Estimated by a model fitted to DFT

A complex of Au on the C site and a F_Si substitution in 4H-SiC was studied in ML-estimated HSE06 (remark: shallow levels aren't counted), where its transition level above valence band (+1/0) equals 1.08 eV.
A carbon atom at an interstitial site beside substitutional niobium on the gallium sublattice in zinc-blende GaAs was studied in surrogate HSE06 (remark: shallow levels aren't counted), where its thermodynamic 0/-1 level above the valence band equals 1.12 eV.
Within surrogate HSE06, the Sn_Al-Fe_i pair in zinc-blende AlAs is found to have a neutral complex dissociation energy of 0.12 eV.
Within ML-estimated HSE06, Sn on the Si sublattice adjacent to Ti at a site normally held by Si in β-Si3N4 is found to have a binding energy (positive if they attract) (Sn_Si(-2) + Ti_Si(0) → Sn_Si–Ti_Si(-2)) of 0.45 eV.
K on In's site next to interstitial Cu in bixbyite In2O3 was studied in ML-predicted HSE06, where its binding energy (positive if they attract) (K_In(-2) + Cu_i(+2) → K_In–Cu_i(0)) equals 1.96 eV.
Co_i carrying total charge +2 in θ-Al2O3 was studied in ML-predicted HSE06, where its migration energy equals 0.45 eV.
Within ML-predicted r2SCAN, Zr-site Sb with an adjacent Zr vacancy carrying total charge -3 in ZrO2 (monoclinic) is found to have a rate-limiting migration barrier of 2.74 eV.
The Ti-on-Hf substitution next to a single W atom replacing Hf in monoclinic HfO2 [P21/c] was studied in ML-HSE06, where its binding energy (positive if they attract) (Fermi level at the host's own trapped hole's level) equals 0.02 eV.
Within surrogate HSE06, the nearest-neighbour configuration of Mo on the Ga sublattice and a single S atom replacing N in wurtzite GaN is found to have a binding energy for Mo_Ga(0) + S_N(+1) + e⁻ → Mo_Ga–S_N(0) of 0.51 eV.
Within estimated HSE06, K on the Si sublattice and the B-on-Si substitution on neighbouring sites in alpha-quartz SiO2 [P3221] is found to have a binding energy associated with B_Si(-1) + K_Si(0) → B_Si–K_Si(-1) of 2.27 eV.
Ga replacing an Al atom next to Na in place of one Al atom in wurtzite AlN [P63mc] was studied in ML-estimated HSE06, where its binding energy (Fermi level at mid-gap) equals -0.05 eV.
An As atom occupying an O site next to the La vacancy in hexagonal La2O3 was studied in estimated HSE06, where its pair binding energy (As_O(+1) + v_La(-3) → As_O–v_La(-2)) equals 1.97 eV.
Within ML-estimated HSE06, the Se_Si-Fe_i complex in silicon (remark: shallow levels aren't counted) is found to have an energy of the +2/+1 transition below the conduction band bottom of 0.67 eV.
Within ML-predicted r2SCAN, W(i)(0) in InP [F-43m] (zinc-blende) is found to have a long-range migration barrier of 1.12 eV.
Within ML-predicted HSE06, the La_Hf-P_O complex in HfZrO4 [Pc] (an ordered alloy) (remark: shallow levels aren't counted) is found to have a thermodynamic +4/+2 level above the valence band of 2.22 eV.
Mg substituting for Ti paired with Li at a site normally held by Ti at nearest-neighbour distance in anatase TiO2 [I41/amd] was studied in surrogate HSE06, where its binding energy of the complex formed via Li_Ti(-1) + Mg_Ti(-2) → Li_Ti–Mg_Ti(-3) equals 0.15 eV.